{"formula": "R-3m RbLuS2(0001) on Cmcm YGe(111)", "xc": "ML-r²SCAN+rVV10", "minimum interfacial distance [Å]": 3.60}
{"formula": "Er2BiCuSe5", "sg": "Cmc21", "xc": "ML-r²SCAN+rVV10", "Poisson's ratio ν": 0.297}
{"formula": "BeMnS2", "sg": "No. 122", "xc": "ML-r²SCAN shifted to the HSE06 gap", "index of refraction at 589 nm": 2.36}
{"formula": "Ca3FeO4", "sg": "No. 167", "xc": "ML-r²SCAN+U", "estimated rate of change of the minimum vertical gap with the natural logarithm of volume [eV]": 1.02}
{"formula": "amorphous Sb51Ge18Se31", "xc": "ML-r²SCAN+rVV10", "remark": "a learned potential made the glass", "average coordination number": 3.0}
{"formula": "BaLaAgS3", "sg": "P21", "xc": "ML-r²SCAN+rVV10", "B [GPa]": 51}
{"formula": "Co3Pt2", "sg": "No. 123", "xc": "ML-r2SCAN", "transport spin polarization P_t [%]": 46}
{"formula": "GaIr(PO4)2", "sg": "P-3m1", "xc": "ML-r²SCAN+U", "c-axis electron effective mass [m0]": 2.53}